# ML estimates for known or invented materials (not first-principles results)

When an Ag3Sb/α-Ga2O3(0001) Schottky contact is calculated with ML-r2SCAN with HSE06 band edges (remark: this method failed a lab check), the Schottky barrier Φ_n is 1.9 eV.

When a TaRu/Si(001) Schottky contact is calculated with ML-r2SCAN with HSE06 band edges (remark: this method failed a lab check), the Schottky barrier Φ_n is 0.5 eV.